# Properties predicted by machine learning for possibly hypothetical materials (not calculations)

1. Ca2Ge3PtSb4 [P-4m2]: ML-DFT (r2SCAN) cohesion energy calculated with SO coupling 3.4 eV/atom
2. Cs2CoHgPtF11 [P21]: ML-DFT (r2SCAN) cohesion energy calculated with SO coupling 3.5 eV/atom
3. Ca2Y3Sb3O14 [R-3m]: ML-DFT (r2SCAN) cohesion energy calculated with SO coupling 5.7 eV/atom
4. Hf3IrO3Si2 [P-62m]: ML-DFT (r2SCAN) cohesion energy calculated with SO coupling 6.8 eV/atom
5. Zr5Au2Te2 [Cmce]: ML-r2SCAN+rVV10 cohesion energy calculated with SO coupling 5.4 eV/atom
6. Co2Pd4TaSn [R-3m]: ML-DFT (r2SCAN) cohesion energy calculated with SO coupling 4.8 eV/atom
7. AgGe3Te4 [Imm2]: ML-r2SCAN+rVV10 cohesion energy calculated with SO coupling 3.0 eV/atom
8. Y4W2Si3C3 [C2/c]: ML-DFT (r2SCAN) cohesion energy calculated with SO coupling 6.3 eV/atom
9. HfScZnAs [P21/m]: ML-DFT (r2SCAN) cohesion energy calculated with SO coupling 4.4 eV/atom
10. Mg6CdSb3Br5 [P1]: ML-r2SCAN+rVV10 cohesion energy calculated with SO coupling 2.7 eV/atom
11. La3Nd3BiO12 [Cm]: ML-DFT (r2SCAN) cohesion energy calculated with SO coupling 6.2 eV/atom
12. RbPb2IO6 [P21/c]: ML-DFT (r2SCAN) cohesion energy calculated with SO coupling 3.2 eV/atom
13. BaHfZr10Sn4N4 [I-4m2]: ML-DFT (r2SCAN) cohesion energy calculated with SO coupling 5.8 eV/atom
14. Sr2Y6Mg2Ni6Sb3 [P-62m]: ML-DFT (r2SCAN) cohesion energy calculated with SO coupling 4.1 eV/atom
15. CeTi2Bi2 [I4/mmm]: ML-DFT (r2SCAN) cohesion energy calculated with SO coupling 3.8 eV/atom
16. Mn2TaSn [P4/mmm]: ML-DFT (r2SCAN) cohesion energy calculated with SO coupling 4.3 eV/atom
17. ZrHgCl6 [P31m]: ML-r2SCAN+rVV10 cohesion energy calculated with SO coupling 3.4 eV/atom
18. Rh2WSn [I4/mmm]: ML-DFT (r2SCAN) cohesion energy calculated with SO coupling 5.4 eV/atom
19. V2Zn3Fe3 [Pmmm]: ML-DFT (r2SCAN) cohesion energy calculated with SO coupling 3.5 eV/atom
20. Ta2NiSn [I4/mmm]: ML-DFT (r2SCAN) cohesion energy calculated with SO coupling 5.8 eV/atom
21. CaIrO2Br [P21/m]: ML-DFT (r2SCAN) cohesion energy calculated with SO coupling 4.8 eV/atom
22. Y5RuIr2 [Cmcm]: ML-DFT (r2SCAN) cohesion energy calculated with SO coupling 5.5 eV/atom
23. Zn4Ga2Te5 [I41/amd]: ML-r2SCAN+rVV10 cohesion energy calculated with SO coupling 2.5 eV/atom
24. Ga5Ge5Pd2Ru5Pt3 [F-43m]: ML-DFT (r2SCAN) cohesion energy calculated with SO coupling 4.7 eV/atom
25. K2ScNaI6 [R3]: ML-r2SCAN+rVV10 cohesion energy calculated with SO coupling 2.9 eV/atom
26. Rb2BaSnTe4 [I-42m]: ML-r2SCAN+rVV10 cohesion energy calculated with SO coupling 3.2 eV/atom
27. Sn6MgIn5 [Cmmm]: ML-DFT (r2SCAN) cohesion energy calculated with SO coupling 2.5 eV/atom
28. BaSrAu2N2 [P-4m2]: ML-DFT (r2SCAN) cohesion energy calculated with SO coupling 4.0 eV/atom
29. Al4Au2Te3 [C2/m]: ML-DFT (r2SCAN) cohesion energy calculated with SO coupling 3.4 eV/atom
30. GdTi2Sb [Cmcm]: ML-DFT (r2SCAN) cohesion energy calculated with SO coupling 4.5 eV/atom
31. Sr4Mg2Zn2Cu5Ag5 [P31m]: ML-DFT (r2SCAN) cohesion energy calculated with SO coupling 2.7 eV/atom
32. Sc4SbTeS2 [P2/m]: ML-DFT (r2SCAN) cohesion energy calculated with SO coupling 4.9 eV/atom